RbCoCr2O8 (space group Pnma)
functional: ML-r2SCAN+U
shear modulus: 25 GPa

GdPuH2I4 (space group P-1)
functional: ML-r2SCAN+rVV10
formation energy: -1.3 eV/atom

CaGd2O4 (space group Fd-3m), (111) surface
functional: ML-r2SCAN
surface energy: 1.4 J/m2

amorphous In54Al23Sn18W5 oxide
functional: ML-r2SCAN+rVV10
remark: a learned potential made the glass
density: 6.2 g/cm³

(GeO2)0.751(HfO2)0.144(Al2O3)0.066(Ta2O5)0.039 glass
functional: ML-r2SCAN with HSE06's shift
remark: a learned potential made the glass; this method failed a lab check
estimated Tauc gap: 4.9 eV

Sc7RhO12 (space group P-1), (110) surface
functional: ML-r2SCAN
ionization energy: 4.7 eV

HfO2F (space group C2/c)
functional: ML-r2SCAN+U
remark: without LO-TO splitting
highest zone-center phonon frequency: 1079 cm-1

Ra4Sb2Te (space group Pnma), (001) surface
functional: ML-r2SCAN+rVV10
ionization energy: 2.8 eV

amorphous Co55Zr18Fe20B7
functional: ML-r2SCAN
remark: a learned potential made the glass; the modulus is about 15% above a fully relaxed glass's
Young's modulus: 135 GPa

Y3IrO6 (space group R-3), Ga on Ir's site
functional: an ML model of the study of a defect (r2SCAN, against HSE06's band edges, with one trapped carrier's self-interaction removed)
remark: further charges may be stable
defect's formation energy in mid-gap, under the growth that favours it: -0.4 eV

Al (001)/ZrO2 (101) (tetragonal zirconia type)
functional: ML-r2SCAN+rVV10
remark: this method failed a lab check
work of separation: 1.1 J/m²

Zn0.375Cd0.625S0.0625Se0.9375/In0.25Al0.25Ga0.5Sb heterostructure, strained to InP (001)
functional: ML-HSE06 + spin-orbit coupling
remark: this method failed a lab check
electron barrier from the first layer into the second: 0.7 eV

ZnAg14Pt3Au6 (space group P2/m)
functional: ML-r2SCAN
shear modulus: 35 GPa

Au (001)/X1 oxyorthosilicate-structured La2SiO5 (−101)
functional: ML-r2SCAN+rVV10
remark: this method failed a lab check
work of separation: 0.8 J/m²

As2Te3 (space group Pnma), (101) surface
functional: ML-r2SCAN+rVV10
surface energy: 0.2 J/m2

Ba3PtPd2 (space group C2/m)
functional: ML-r2SCAN+rVV10
plasma frequency: 2.3 eV

GaAs0.8125P0.1875/In0.125Al0.875As on GaAs(001)
functional: ML-HSE06 + spin-orbit coupling
remark: this method failed a lab check
hole barrier from the first layer into the second: 0.4 eV

(0001)-oriented CsTi2TaSe6 surface (space group P-6c2)
functional: ML-r2SCAN
work function: 1.6 eV

orthorhombic LaAsTe (101) covered by TiSi2 (111) (Fddd)
functional: ML-r2SCAN+rVV10
remark: this method failed a lab check
work of separation: 0.9 J/m²

SrTb2O4 (space group Pnma)
functional: ML-r2SCAN
remark: without LO-TO splitting
highest zone-center phonon frequency: 619 cm-1

(HfO2)0.453(Al2O3)0.213(Lu2O3)0.12(TiO2)0.213 glass
functional: ML-r2SCAN+rVV10
remark: a learned potential made the glass
Young's modulus: 138 GPa

cubic ScAs (100) covered by hexagonal Tb (0001)
functional: ML-r2SCAN+rVV10
remark: this method failed a lab check
work of separation: 2.1 J/m²

amorphous GaTaO4 on 4H-SiC
functional: ML-r2SCAN with hybrid band edges
remark: a learned potential made the glass; this method failed a lab check
electron barrier: 0.4 eV

Ca2Hf3O8 (space group C2/m), (001) surface, from the bulk band edges
functional: ML-r2SCAN
ionization energy: 6.5 eV

Cu3BaGa2 (space group P2/m), (11-1) surface
functional: ML-r2SCAN
surface energy: 0.8 J/m2

RhPt8 (space group I4/mmm), (301) surface
functional: ML-r2SCAN
work function: 5.6 eV

K2Cu(SeO4)2 (space group P-1)
functional: ML-r2SCAN
estimated band gap: 1.7 eV

Rb2PoMnO4 (space group P2/m)
functional: ML-HSE06
estimated band gap: 1.7 eV

Lu3GaS2 (space group Immm)
functional: ML-r2SCAN
phonon-limited resistivity at 300 K: 26 μΩ cm

Y2ScCrTe6 (space group P21/c), (10-1) surface, from the bulk band edges
functional: ML-HSE06
ionization energy: 5.1 eV

Ru2Pu3Se8 (space group C2/m)
functional: ML-HSE06
estimated band gap: 0.0 eV

Ba5Mo2P6 (space group P21/c)
functional: ML-r2SCAN
formation energy: -1.0 eV/atom